Neural-network predictions for real and hypothetical materials (not first-principles results)

formula  symmetry  functional  remark  top optical phonon [cm⁻¹]
triclinic CoSO4·5H2O  P-1  ML-r²SCAN+U+rVV10  without LO-TO splitting  3669
Ca6La2SiPd2O14  C2221  ML-r²SCAN+U  without LO-TO splitting  855
monoclinic C3H4Cl2N4O4  Cc  ML-HSE06  without LO-TO splitting  3214
tetragonal AgGeInSe4  I-4  ML-r²SCANh  without LO-TO splitting  272
K3BSe3  P21/c  ML-r²SCAN+rVV10  without LO-TO splitting  700
Al2Te5  C2/c  ML-r2SCAN  without LO-TO splitting  362
tetragonal Er8O21Sr5Zn4  I4/m  ML-r2SCAN  without LO-TO splitting  615
tetragonal Cs2O12P4Sr  I-4  ML-r2SCAN  without LO-TO splitting  1247
monoclinic B2KO6Sb  Cc  ML-r2SCAN  without LO-TO splitting  1453
ScIn5P4N12  P21/c  ML-r2SCAN  without LO-TO splitting  1132
CoFeTa4O12  Cmmm  ML-r²SCAN+U  without LO-TO splitting  893
orthorhombic CuS3SbSr  Pbam  ML-r2SCAN  without LO-TO splitting  324
Ba2AuErO4  P4/mmm  ML-r2SCAN  without LO-TO splitting  671
tetragonal BaCa2Ge2  I4/mmm  ML-r2SCAN  without LO-TO splitting  221
orthorhombic BaO3Zn2  Pmn21  ML-r2SCAN  without LO-TO splitting  594
rock-salt cerium phosphide  -  ML-r2SCAN  without LO-TO splitting  200